Values estimated by a neural network for real and hypothetical materials (not first-principles results):

ML-DFT (r2SCAN) gives HfCoMn (R3) a logarithmic volume derivative of the magnetic moment of 1.30.

ML-DFT (r2SCAN) gives tetragonal Li₂CoGeS₄ (I4̄2m, No. 121) a logarithmic volume derivative of the magnetic moment of 0.11.

ML-DFT (r2SCAN) gives CuV2S4 (F-43m) a logarithmic volume derivative of the magnetic moment of 0.88.

ML-DFT (r2SCAN) predicts that tetragonal V₂Mn₄GeSi (P4/mmm, No. 123) has a logarithmic volume derivative of the magnetic moment of 1.15.

ML-DFT (r2SCAN) gives rhombohedral Ti₃IrCo₈ (R3̄m, No. 166) a logarithmic volume derivative of the magnetic moment of 1.31.

ML-DFT (r2SCAN) predicts that tetragonal CoTi₅Ir₂ (I4/mmm, No. 139) has a logarithmic volume derivative of the magnetic moment of 1.90.

ML-DFT (r2SCAN) predicts that orthorhombic Fe₆ZrAg₅ (Immm, No. 71) has a logarithmic volume derivative of the magnetic moment of 0.51.

ML-DFT (r2SCAN) gives EuNiTl2 (Cmcm) a logarithmic volume derivative of the magnetic moment of 0.04.

ML-r²SCAN+rVV10 predicts that hexagonal MgCu(CO₃)(OH) (P6₃/m, No. 176) has a logarithmic volume derivative of the magnetic moment of 0.05.

ML-DFT (r2SCAN) predicts that triclinic VFeS₃ (P1̄, No. 2) has a logarithmic volume derivative of the magnetic moment of 0.54.

ML-DFT (r2SCAN) predicts that tetragonal MnRh₅In₄ (P4/mmm, No. 123) has a logarithmic volume derivative of the magnetic moment of 0.31.

ML-DFT (r2SCAN) predicts that tetragonal V₃Cu₄Sb₃Au₂₀ (I4/mmm, No. 139) has a logarithmic volume derivative of the magnetic moment of 0.69.

ML-DFT (r2SCAN) predicts that tetragonal CaCrRuP₂ (I4̄m2, No. 119) has a logarithmic volume derivative of the magnetic moment of 0.89.

ML-DFT (r2SCAN) predicts that La2Co2Ge2N (C2/m) has a logarithmic volume derivative of the magnetic moment of 2.29.

ML-DFT (r2SCAN) gives monoclinic Te₂Mn₃Fe (P2₁/m, No. 11) a logarithmic volume derivative of the magnetic moment of 0.36.

ML-DFT (r2SCAN) gives HgV2Se4 (Fd-3m) a logarithmic volume derivative of the magnetic moment of 0.42.

ML-DFT (r2SCAN) gives monoclinic LaYCrO₆ (P2/c, No. 13) a logarithmic volume derivative of the magnetic moment of 0.29.

ML-DFT (r2SCAN) gives monoclinic CeCrOS₂ (C2/m, No. 12) a logarithmic volume derivative of the magnetic moment of 0.35.

ML-r²SCAN+U predicts that Co2Zr3O8 (I-4m2) has a logarithmic volume derivative of the magnetic moment of 0.05.

ML-DFT (r2SCAN) gives FeOs3Ba12 (R-3) a logarithmic volume derivative of the magnetic moment of 0.27.

ML-DFT (r2SCAN) gives tetragonal ScMo₄Mn₅ (P4/mmm, No. 123) a logarithmic volume derivative of the magnetic moment of 1.58.

ML-DFT (r2SCAN) gives monoclinic La₂Mg₄CoLi (C2/m, No. 12) a logarithmic volume derivative of the magnetic moment of 1.47.

ML-r²SCAN+U gives SrGa4Fe4TiO15 (Cm) a logarithmic volume derivative of the magnetic moment of 0.08.